Machine-learned estimates follow: all values approximate what the named method would give, and none is a calculation or measurement. Some random noise has been added.

Using ML-r2SCAN+rVV10, we find that the relaxed separation work (lower of the values for leaving the impurity on the film or on the substrate) for Ru(0001) on BiOCl(001) (matlockite structure) with 7.9 Mg atoms per square nanometre trapped beneath the film (remark: this method failed a lab check: a work of adhesion's change between two substrates) is 1.04 J/m².
At the ML-HSE06 level, the binding energy (drop in energy from two distant neutral defects to one neutral pair) for a pair of adjacent defects in monolayer MoTe2 comprising an added Na atom on top of the layer and the Co adatom is about 1.09 eV.
The ML-r2SCAN solute segregation energy (energy with the dopant at its preferred interface site less that with it in the semiconductor) for an interface between amorphous Sc0.6La0.4O1.5 and Si(001) containing the Co interstitial (remark: an idealized interface; a learned potential made the glass) is -0.4 eV.
If ML-r2SCAN+rVV10 is used for Zn(0001) on rutile-type SiO2(100) with 1.1e15 atoms/cm² of C where the two meet (remark: this method failed a lab check: a work of adhesion's change between two substrates), the resulting work of separation (relaxed, with the impurity staying on whichever surface gives the lower energy) is 0.4 J/m².
For reference, the ML-HSE06 defect-pair binding energy (all species neutral, positive for attraction) for a defect pair in silicon with Se at a site normally held by Si next to an interstitial Zn atom is 1.13 eV.
For a system consisting of the Sn(100)/HfSi2(111) (C49 structure) junction incorporating H impurities at 1.1e15 cm⁻² (remark: this method has passed no lab check, and failed one on pairs that react), the ML-r2SCAN+rVV10 relaxed work of separation is 0.7 J/m².
Here the segregation energy per dopant atom for a substitutional N atom at the junction of HfN (rock salt) and Si(110) (remark: an idealized interface) is given by ML-r2SCAN as about -2.1 eV.
The table lists the ML-HSE06 binding energy (cost of moving the two defects far apart, all species neutral) for the 1NN complex of the Ta_i defect with Ta occupying one Si site in SiGe as 1.78 eV.
ML-r2SCAN+rVV10 predicts the work of separation for TiN(001) on Mo-ended Mo3Si(110) (A15 structure) with B at a dose of 6.0e14 cm^-2 between them (remark: this method has passed no lab check, and failed one on pairs that react) to be 2.28 J/m2.
In the case of a single Nb interstitial at the interface of amorphous Zr0.6Tm0.4O1.54N0.17 on Si(001) (remark: an idealized interface; a learned potential made the glass), the interface segregation energy from ML-r2SCAN is about -8.11 eV.
Checked the ML-HSE06 defect binding energy (pair and separate parts all uncharged, positive means bound) for the nearest-neighbour configuration of a single Si vacancy and the Se-on-Si substitution in SiGe, ordered as zinc blende (the real alloy is random) and got 2.2 eV.
The ML-HSE06 value of the defect-defect binding energy for a complex of the Mn-on-Hf substitution and an extra Li atom between lattice sites at nearest-neighbour separation in monoclinic HfO2 (remark: all defects neutral) is about 5.08 eV.
Evaluating the interstitial trapping energy for the Mn interstitial trapped by a dopant-vacancy complex of composition N4V in silicon (remark: all defects neutral) with ML-HSE06 gives 0.6 eV.
Q: What is the ML-HSE06 neutral binding energy (referenced to the two isolated neutral defects, positive if pairing is favoured) for the H_i defect adjacent to one Cu atom in an interstitial position in SiGe, ordered as zinc blende (the real alloy is random)? A: 1.4 eV.
With the ML-HSE06 functional, the neutral-pair binding energy (positive when the pair is more stable than its separate neutral parts) for one B atom in an interstitial position paired with Mg at a site normally held by Si at nearest-neighbour distance in SiGe, ordered as zinc blende (the real alloy is random) works out to 1.6 eV.
When substitutional Be located at the Ge(111)/CuSe2 (relaxed from COD 4105298) boundary (remark: an idealized interface) is treated with ML-r2SCAN, the energy of segregation (dopant at the optimal interface site minus dopant in the semiconductor) is -0.44 eV.
